Machine-learning estimates, not calculations

FeGa3(101) with an AgGaSe2(101) overlayer | ML-estimated r²SCAN+rVV10 | work of separation 1.5 J/m²
ZrSi2(001) with a WSi2(101) overlayer | ML-estimated r²SCAN+rVV10 | work of separation 2.8 J/m²
VRh3(110) with an YRh2(111) overlayer | ML-estimated r²SCAN+rVV10 | work of separation 4.5 J/m²
Co2Si(100) with an AuSn4(001) overlayer | ML-estimated r²SCAN+rVV10 | work of separation 3.1 J/m²
Co2Si-type Ni2Si(101) with a Ca(111) overlayer | ML-estimated r²SCAN+rVV10 (remark: this method has passed no lab check, and failed one on pairs that react) | work of separation 2.6 J/m²
SnS2(0001) with a Cu2GeTe3(101) overlayer | ML-estimated r²SCAN+rVV10 (remark: this method failed a lab check: work of separation) | work of separation 0.4 J/m²
ScS(100) with a TbHg(100) overlayer | ML-estimated r²SCAN+rVV10 | work of separation 1.9 J/m²
rock salt-type NaF(110) with a Pb(111) overlayer | ML-estimated r²SCAN+rVV10 (remark: this method failed a lab check: a work of adhesion's change between two substrates) | work of separation 0.3 J/m²
Cu(100) with an IrGe(101) overlayer | ML-estimated r²SCAN+rVV10 | work of separation 3 J/m²
Ra(100) with a DyH2(111) overlayer | ML-estimated r²SCAN+rVV10 | work of separation 0.7 J/m²
Im-3m Mo(110) on P63/mmc LaSeF(10-10) | ML-estimated r²SCAN+rVV10 (remark: this method failed a lab check: work of separation) | work of separation 0.6 J/m²
NbP(001) with an YH2(111) overlayer | ML-estimated r²SCAN+rVV10 | work of separation 2.8 J/m²